{"compound": "Ca2 Cu3 O5", "space_group": "Cmmm", "method": "ML-r2SCAN", "estimated derivative of the smallest direct gap with respect to ln V [eV]": -0.45}
{"compound": "K2Zn3S4", "space_group": "P2/c", "method": "ML-r2SCAN", "estimated derivative of the smallest direct gap with respect to ln V [eV]": -3.23}
{"compound": "Rb3SiGe2I3O18", "space_group": "P-1", "method": "ML-r2SCAN", "estimated derivative of the smallest direct gap with respect to ln V [eV]": -2.40}
{"compound": "dimanganese diphosphate", "space_group": "C2/m", "method": "ML-r2SCAN+U", "estimated derivative of the smallest direct gap with respect to ln V [eV]": -0.51}
{"compound": "Mg2 N4 Sc1 Ta1", "space_group": "P2/m", "method": "ML-r2SCAN", "estimated derivative of the smallest direct gap with respect to ln V [eV]": 1.40}
{"compound": "La4 N2 S3", "space_group": "C2/c", "method": "ML-r2SCAN+rVV10", "estimated derivative of the smallest direct gap with respect to ln V [eV]": 2.36}
{"compound": "Cs5Au5HgBi4", "space_group": "P2/c", "method": "ML-r2SCAN", "estimated derivative of the smallest direct gap with respect to ln V [eV]": 1.14}
{"compound": "O8 Rh1 Sc5", "space_group": "R-3m", "method": "ML-r2SCAN+U", "estimated derivative of the smallest direct gap with respect to ln V [eV]": -0.76}
{"compound": "As3 Ba2 Ca2", "space_group": "C2/m", "method": "ML-r2SCAN+rVV10", "estimated derivative of the smallest direct gap with respect to ln V [eV]": 0.27}
{"compound": "Co1 F6 Fr1", "space_group": "R-3", "method": "ML-r2SCAN+U", "estimated derivative of the smallest direct gap with respect to ln V [eV]": 0.59}
{"compound": "ordered FrNaLaTa0.5Nb0.5O5", "space_group": "P4/nmm", "method": "ML-r2SCAN", "estimated derivative of the smallest direct gap with respect to ln V [eV]": -0.31}
{"compound": "H1 Na3 O8 Se2", "space_group": "C2/c", "method": "ML-r2SCAN", "estimated derivative of the smallest direct gap with respect to ln V [eV]": -1.43}